Surrogate-model predictions

Within ML-estimated hybrid DFT (HSE06), Al on Hf's site next to Lu on Hf's site in HfO2 [Pca21] is found to have a binding energy (positive if they attract) (between neutral defects) of 1.26 eV.